Machine-learning estimates, not calculations

{"formula": "Hf(0001)/LaAlO3(11−20)", "xc": "ML-estimated r2SCAN+rVV10", "remark": "this method failed a lab check: a work of adhesion's change between two substrates", "interfacial cleavage energy [J/m²]": 2.3}
{"formula": "fcc Au(111)/cubic CuI(110) interface", "xc": "ML-estimated r2SCAN+rVV10", "remark": "this method failed a lab check: work of separation", "work of separation (WoS) [J/m²]": 0.7}
{"formula": "cubic ScSb(100)/orthorhombic Sr2Nb2O7(010) interface", "xc": "ML-estimated r2SCAN+rVV10", "remark": "this method failed a lab check: work of separation", "work of separation (WoS) [J/m²]": 0.5}
{"formula": "bcc Mo(110)/orthorhombic YGe3(001) interface", "xc": "ML-estimated r2SCAN+rVV10", "work of separation (WoS) [J/m²]": 3.4}